Approximate values from a learned model

K3Cu2ZnF9 (P-3m1) / ML-hybrid DFT (HSE06) / estimated electronic band gap: 2.22 eV
melt-quenched amorphous Ga8Ge24As23S45 (at.%) / ML-r2SCAN+D3 (remark: a learned potential made the glass) / form. energy: -0.21 eV per atom
amorphous As50Zn40In10 oxide / ML-r2SCAN+rVV10 (remark: a learned potential made the glass) / volumetric mass density: 5.00 g/cm^3
Ba5Mn5O14 (P4122) / ML-r2SCAN+U / CBM effective mass: 12.7 m_e